Estimated by a model fitted to DFT

Interstitial Cu beside Te on the O site in HfO2 in Pca21 was studied in surrogate HSE06, where its binding energy (positive if they attract) (Te_O(+6) + Cu_i(+2) → Te_O–Cu_i(+8)) equals -1.75 eV.